Rough figures, taken from calculations and perturbed at random

With approximate HSE, we obtain for the vacancy–Al complex (VO–AlZr) in HfZrO$_4$ (Pc) (long-range-ordered alloy) a (−1/0) CTL above the VBM of 4.29 eV.